CaCu₂Sn₂ [C2/m] by ML-r²SCAN → resistivity at 300 K 15.4 μΩ cm
CePd₂Al₃ [P6/mmm] by ML-r²SCAN → resistivity at 300 K 20.5 μΩ cm
La3SbN2 [P-3m1] by ML-r²SCAN → resistivity at 300 K 98 μΩ cm
La2P7Ge [P-4m2] by ML-GGA-PBEsol → resistivity at 300 K 32.0 μΩ cm